# Learned estimates of DFT results for possibly hypothetical materials (not calculations)

Q: What does ML-r2SCAN+rVV10 give for NiAl(110) on Li2SiO3(100) (lithium metasilicate structure) (remark: this method failed a lab check)?
A: The work of separation is 0.5 J/m^2.

Q: What does ML-r2SCAN+rVV10 give for LaInO3(100) (orthorhombic perovskite type) covered by TiAl(101) (remark: this method failed a lab check)?
A: The work of separation is 2.8 J/m^2.

Q: What does ML-r2SCAN+rVV10 give for B-terminated Mo2B(001) (CuAl2 type) covered by Tl(0001) (remark: this method failed a lab check)?
A: The work of separation is 1.5 J/m^2.

Task: estimate the ML-r2SCAN+rVV10 result for Ga(010) on BiOCl(001) (matlockite structure) (remark: this method failed a lab check).
Answer: work of separation 0.3 J/m^2

Q: What does ML-r2SCAN+rVV10 give for Ta2O5(100) (B-type pentoxide type) covered by Y(0001) (remark: this method failed a lab check)?
A: The work of separation is 2.9 J/m^2.

Q: What does ML-r2SCAN+rVV10 give for V-terminated SrVO3(001) (cubic perovskite type) covered by AgMg(110) (remark: this method failed a lab check)?
A: The work of separation is 1.6 J/m^2.

Q: What does ML-r2SCAN+rVV10 give for TiAl(101) on B-ended TiB2(0001) (aluminium diboride structure) (remark: this method failed a lab check)?
A: The work of separation is 5.4 J/m^2.

Task: estimate the ML-r2SCAN+rVV10 result for Ta2B(101) (CuAl2 type) covered by Sb(0001) (remark: this method failed a lab check).
Answer: work of separation 2.3 J/m^2

Q: What does ML-r2SCAN+rVV10 give for Ir(111) on MgGa2O4(001) (spinel structure) (remark: this method failed a lab check)?
A: The work of separation is 1.0 J/m^2.

Q: What does ML-r2SCAN+rVV10 give for Na2O(111) (antifluorite type) covered by Pt(001) (remark: this method failed a lab check)?
A: The work of separation is 0.9 J/m^2.

Task: estimate the ML-r2SCAN+rVV10 result for WO3(−101) (monoclinic tungsten trioxide type) covered by RuAl(110) (remark: this method failed a lab check).
Answer: work of separation 0.9 J/m^2

Task: estimate the ML-r2SCAN+rVV10 result for TiSi-terminated Ti5Si3(0001) (Mn5Si3 type) covered by Co(0001) (remark: this method failed a lab check).
Answer: work of separation 3.9 J/m^2

Task: estimate the ML-r2SCAN+rVV10 result for Sr-terminated SrHfO3(101) (orthorhombic perovskite type) covered by Tl(0001) (remark: this method failed a lab check).
Answer: work of separation 0.6 J/m^2

Task: estimate the ML-r2SCAN+rVV10 result for Re(0001) on Bi2O3(010) (bismite structure) (remark: this method failed a lab check).
Answer: work of separation 1.3 J/m^2

Q: What does ML-r2SCAN+rVV10 give for Zn(0001) on CoSi(001) (FeSi structure) (remark: this method failed a lab check)?
A: The work of separation is 2.0 J/m^2.

Q: What does ML-r2SCAN+rVV10 give for TiO2(110) (rutile structure) covered by Sc(0001) (remark: this method failed a lab check)?
A: The work of separation is 3.9 J/m^2.